Surrogate-model predictions

{"formula": "ZnTe", "sg": "F-43m", "case": "interstitial Ti carrying total charge +4, zinc-blende", "xc": "estimated HSE06", "energy barrier for diffusion (excluding formation) [eV]": 1.51}
{"formula": "InGaZnO4", "sg": "P2/m", "case": "substitutional P on the In sublattice paired with S in place of one O atom, an ordered alloy", "xc": "ML-predicted HSE06", "defect-pair binding energy for P_In(+2) + S_O(+4) → P_In–S_O(+6) [eV]": -0.89}
{"formula": "monoclinic HfO2", "case": "Ni on Hf's site next to interstitial F", "xc": "surrogate HSE06", "remark": "shallow levels aren't counted", "-3/-4 ionization level above the VBM [eV]": 5.33}
{"formula": "HfSiO4", "sg": "I41/amd", "case": "interstitial N atom [+1], zircon-type", "xc": "ML-r2SCAN", "activation energy for migration [eV]": 1.89}
{"formula": "zinc-blende CdTe", "case": "beryllium on the cadmium site next to substitutional chlorine on the tellurium sublattice", "xc": "ML-estimated HSE06", "binding energy (positive if they attract) (between neutral defects) [eV]": -0.03}
{"formula": "zinc-blende InP", "sg": "F-43m", "case": "Mo in place of one In atom paired with Se replacing a P atom", "xc": "ML-estimated HSE06", "binding energy evaluated at mid-gap [eV]": -0.09}
{"formula": "α-Al2O3", "sg": "R-3c", "case": "interstitial Ni atom with Cu at an interstitial site as its nearest neighbour", "xc": "estimated HSE06", "binding energy with pair and constituents neutral [eV]": 1.17}
{"formula": "C", "sg": "Fd-3m", "case": "nearest-neighbor pair of interstitial K and substitutional F on the C sublattice", "xc": "ML-estimated HSE06", "remark": "shallow levels aren't counted", "+3/+2 level, VBM-referenced [eV]": 0.27}
{"formula": "w-AlN", "case": "complex of As in place of one N atom and substitutional Ga on the Al sublattice", "xc": "ML-estimated HSE06", "remark": "shallow levels aren't counted", "+3/+2 ionization level above the VBM [eV]": 0.48}
{"formula": "bixbyite In2O3", "case": "nearest-neighbour pair of the Ag-on-In substitution and substitutional Mg on the In site", "xc": "ML-estimated HSE06", "remark": "shallow levels aren't counted", "+1/0 thermodynamic level below the CBM [eV]": 2.08}
{"formula": "zinc-blende ZnS", "case": "B_Zn-Cu_i complex", "xc": "ML-predicted HSE06", "association energy for B_Zn(+1) + Cu_i(-1) → B_Zn–Cu_i(0) [eV]": 1.53}
{"formula": "β-Ga2O3", "case": "Sc on Ga's site next to interstitial H", "xc": "ML-estimated HSE06", "binding energy (positive if they attract) (between neutral defects) [eV]": 0.09}